## CrAlSe2 (I-42d)
ML-HSE06 with spin-orbit coupling where it matters, averaged at 300 K, over all directions results
direction-averaged hole mass from HSE06: 1.5 mₑ

## (011)-oriented YCu6Cd6 surface (Immm, No. 71)
ML-r²SCAN results
surface energy: 1.1 J/m^2

## cubic YH2(111) on top of cubic Ar(110)
ML-r2SCAN+rVV10 results
remark: this method failed a lab check
interfacial work of separation: 0.1 J/m^2

## BaAuScSe3 (P21/m, No. 11), T/K = 300
ML-r2SCAN+rVV10 results
lattice contribution to thermal conductivity in the isotopically pure limit: 1.4 W/m-K